Machine-learning estimates, not calculations

At the ML-estimated DFT-HSE06 level, In on Si's site next to interstitial O in 4H-SiC (P63mc) (remark: shallow levels aren't counted) shows an acceptor ionization energy (0/-1) of 1.32 eV.
According to ML-estimated DFT-HSE06, Lu_Hf–O_Hf in baddeleyite-type hafnium oxide has a binding energy of the complex (positive if bound) for (Lu_Hf–O_Hf)^0 from Lu_Hf^-1 + O_Hf^+1 of 0.71 eV.